YRh2Al (Fm-3m)
functional: ML-r²SCAN
R(633 nm): 54.5 %

Sr2Ru2S2C (C2/m)
functional: ML-r²SCAN
R(633 nm): 37.8 %

Sc2Pd5Ge (Pbam)
functional: ML-r²SCAN
R(633 nm): 51.7 %

Fe6MoSb2 (P-62m)
functional: ML-r²SCAN
R(633 nm): 58.0 %

YSiGe2 (I4/mmm)
functional: ML-r²SCAN
R(633 nm): 64.4 %

Ba2Zn3Ge4 (C2/m)
functional: ML-r²SCAN
R(633 nm): 50.7 %

Zn4As3Rh15Au2 (R3)
functional: ML-r²SCAN
R(633 nm): 65.3 %

YN2GaZn4 (R-3m)
functional: ML-r²SCAN
R(633 nm): 49.3 %